Machine-learning estimates, not calculations

Within surrogate r2SCAN, Mg_C + V_C complex in charge state -2 in 3C-SiC is found to have an activation energy for migration of 4.75 eV. Within surrogate r2SCAN, vacancy-mediated N_As (V_As partner) in the +1 charge state in zinc-blende AlAs is found to have a kinetic barrier to long-range diffusion of 2.66 eV.